Estimates, from a fitted model

Columns: ML-estimated static permittivity; ML-estimated fundamental gap [eV]
Bi0.18Ir2O7Sm1.82 17.2 0.24
BrF 4.59 2.71
monoclinic Ni3Se2O9 [P21/m, monoclinic] 7.3 3.56
Ba2.68Si0.32O4 17.5 3.44
Li10Mn4O9 12.6 4.14
Mg4P2O9 6.1 8.04
NbNdTe4 19.5 0.38
K4BaP6O18 6.0 7.12